Machine-learning estimates, not calculations

surrogate HSE06 run on diamond (C), In on C's site next to interstitial C (remark: shallow levels aren't counted) finished: transition level above valence band (-1/-2) = 4.39 eV
ML-estimated HSE06 run on β-Si3N4 (P63/m), niobium atom occupying a silicon site paired with titanium on the silicon site (remark: shallow levels aren't counted) finished: transition level above valence band (+1/0) = 2.76 eV
ML-predicted HSE06 run on monoclinic ZrO2 (P21/c), interstitial F atom next to the Be interstitial (remark: shallow levels aren't counted) finished: +2/+1 level relative to the VBM = 0.69 eV
ML-HSE06 run on zinc-blende GaAs (F-43m), nearest-neighbour pair of a vacancy on the As sublattice and F at an interstitial site (remark: shallow levels aren't counted) finished: (+2/0) level measured from the valence band maximum = 0.27 eV
ML-HSE06 run on 3C-SiC, Se occupying one Si site paired with As at a site normally held by C at nearest-neighbour distance (remark: shallow levels aren't counted) finished: ε(+1/0) referenced to the valence band edge = 2.2 eV
ML-estimated HSE06 run on α-quartz SiO2 (P3221), Fe_i-H_i pair (remark: shallow levels aren't counted) finished: transition level above valence band (0/-1) = 5.8 eV
surrogate HSE06 run on β-Ga2O3 (C2/m), Ta on the Ga sublattice next to H at an interstitial site (remark: shallow levels aren't counted) finished: +2/+1 level, VBM-referenced = 3.34 eV
estimated HSE06 run on cubic yttrium oxide, complex formed by an interstitial vanadium atom and N replacing O (remark: shallow levels aren't counted) finished: trap level Et − Ev (0/1+) = 3.8 eV
estimated HSE06 run on cubic In2O3, K_i interstitial beside substitutional Mo on the In sublattice (remark: shallow levels aren't counted) finished: location of ε(+4/+3) above the valence band edge = 1.27 eV
ML-estimated HSE06 run on hexagonal La2O3, complex of B in place of one La atom and Ni at a La site (remark: shallow levels aren't counted) finished: energy of the +2/+1 transition above the valence band top = 0.77 eV
ML-HSE06 run on polar orthorhombic HfO2, 1NN complex of substitutional Al on the Hf site with substitutional K on the Hf site (remark: shallow levels aren't counted) finished: 0/-1 level, VBM-referenced = 1.2 eV
ML-predicted HSE06 run on Hf0.5Zr0.5O2 in hafnia's polar orthorhombic form, with Hf and Zr in alternate (001) planes, Sr on Hf's site next to interstitial O (remark: shallow levels aren't counted) finished: 0/-2 level relative to the VBM = 1.61 eV
surrogate HSE06 run on wurtzite GaN (P63mc), one Na atom in an interstitial position and Li at a site normally held by Ga on neighbouring sites (remark: shallow levels aren't counted) finished: 0/-1 ionization level above the VBM = 0.59 eV
estimated HSE06 run on rutile TiO2 (P42/mnm), Zr_Ti-Be_i pair (remark: shallow levels aren't counted) finished: transition level above valence band (+2/+1) = 3.07 eV
surrogate HSE06 run on wurtzite ZnO, C interstitial beside a Be atom at an interstitial site (remark: shallow levels aren't counted) finished: position of the +2/+1 level above the VBM = 2.42 eV
estimated HSE06 run on α-quartz GeO2 (P3121), one C atom in place of a host O atom and N on the O sublattice side by side (remark: shallow levels aren't counted) finished: position of the +1/0 level above the VBM = 3.5 eV
ML-predicted HSE06 run on InGaZnO4 (P2/m), Na atom at an interstitial site beside Cd on the In site, an ordered alloy (remark: shallow levels aren't counted) finished: +1/0 level, VBM-referenced = 0.19 eV